# ML estimates for real and hypothetical materials (not simulated directly)

With ML-r²SCAN with HSE06's shift, we obtain for Ta30Ge26Te44 glass (remark: a learned potential made the glass; this method failed a lab check) a predicted Tauc gap of 1.42 eV.
With ML-r²SCAN with HSE06's shift, we obtain for amorphous Si53Al33La14 oxynitride with 28% N (remark: a learned potential made the glass; this method failed a lab check) a predicted Tauc gap of 5.25 eV.
With ML-r²SCAN with HSE06's shift, we obtain for Ge13Sb30Te57 glass (remark: a learned potential made the glass; this method failed a lab check) a predicted Tauc gap of 0.60 eV.
Calculations on Al0.63Si0.23Sr0.14O0.663N0.588 glass with ML-r²SCAN with HSE06's shift (remark: a learned potential made the glass; this method failed a lab check) yield a predicted Tauc gap of 4.49 eV.